Estimates for ideal, clean interfaces

ML-r²SCAN+rVV10 predicts that hexagonal Zr(10-10) on an orthorhombic NiSi(011) substrate has a work of separation of 5.07 J/m².

ML-r²SCAN+rVV10 gives rhombohedral La4Ti3O12(01-12) on an antifluorite Be2C(111) substrate a work of separation of 1.31 J/m².

ML-r²SCAN+rVV10 predicts that P4/mbm Nb3B2(100) on Fm-3m Ca(110) has a work of separation of 2.31 J/m².

ML-r²SCAN+rVV10 gives tetragonal WSi2(101) on a rhombohedral CaCO3(21-34) substrate (remark: this method failed a lab check: work of separation) a work of separation of 0.81 J/m².

ML-r²SCAN+rVV10 gives cubic CoGa(110) on a cubic BAs(110) substrate (remark: this method failed a lab check: work of separation) a work of separation of 1.84 J/m².

ML-r²SCAN+rVV10 gives the ScB2(10−11)/Os(0001) interface (remark: this method has passed no lab check, and failed one on pairs that react) a work of separation of 4.05 J/m².

ML-r²SCAN+rVV10 gives P-1 Ca2V2O7(101) on Fm-3m Rb2SnCl6(100) a work of separation of 0.64 J/m².

ML-r²SCAN+rVV10 gives Li(110) on TiAl-ended Ti3AlC(111) (antiperovskite structure) (remark: this method has passed no lab check, and failed one on pairs that react) a work of separation of 1.83 J/m².

ML-r²SCAN+rVV10 predicts that orthorhombic SrSn(111) on a trigonal CaMg2N2(0001) substrate (remark: this method failed a lab check: work of separation) has a work of separation of 0.72 J/m².

ML-r²SCAN+rVV10 gives C2 Ni5Ge3(100) on Amm2 BaTiO3(100) (remark: this method failed a lab check: work of separation) a work of separation of 1.54 J/m².

ML-r²SCAN+rVV10 predicts that hexagonal Ru7B3(0001) on an orthorhombic Cu2SnTe3(101) substrate has a work of separation of 2.85 J/m².

ML-r²SCAN+rVV10 predicts that bcc Cr(100) on a rhombohedral Bi4Se3(0001) substrate has a work of separation of 2.32 J/m².

ML-r²SCAN+rVV10 predicts that cubic LaRu2(100) on a cubic ZnTe(100) substrate (remark: this method failed a lab check: work of separation) has a work of separation of 1.85 J/m².

ML-r²SCAN+rVV10 gives tetragonal Nb4N5(100) on an orthorhombic PtSi(100) substrate a work of separation of 2.25 J/m².

ML-r²SCAN+rVV10 gives Rh(001) on Ta-ended Ta2N(0001) (ε-Fe2N structure) (remark: this method has passed no lab check, and failed one on pairs that react) a work of separation of 7.03 J/m².

ML-r²SCAN+rVV10 predicts that orthorhombic Sb2Se3(100) on a cubic SrF2(110) substrate has a work of separation of 0.25 J/m².

ML-r²SCAN+rVV10 gives hexagonal LaZn5(10-10) on a wurtz-stannite AgCd2GaS4(100) substrate (remark: this method failed a lab check: work of separation) a work of separation of 1.56 J/m².

ML-r²SCAN+rVV10 gives cubic CrN(100) on a NaCl-type KH(110) substrate a work of separation of 0.75 J/m².

ML-r²SCAN+rVV10 gives P6/mmm NdGa2(10-11) on Fm-3m SrF2(110) (remark: this method failed a lab check: work of separation) a work of separation of 0.8 J/m².

ML-r²SCAN+rVV10 predicts that hexagonal Zr(10-11) on a cubic BaF2(111) substrate (remark: this method failed a lab check: work of separation) has a work of separation of 1 J/m².

ML-r²SCAN+rVV10 predicts that hexagonal Ru(10-10) on a hexagonal YGa2(10-11) substrate has a work of separation of 3.73 J/m².

ML-r²SCAN+rVV10 predicts that P-421c Pd4S(110) on Pnma IrGe(011) has a work of separation of 3.2 J/m².

ML-r²SCAN+rVV10 gives orthorhombic NiGe(001) on a cubic BN(100) substrate (remark: this method failed a lab check: work of separation) a work of separation of 2.17 J/m².

ML-r²SCAN+rVV10 gives β-TeO3(0001) on a rhombohedral IrF3(0001) substrate a work of separation of 3.06 J/m².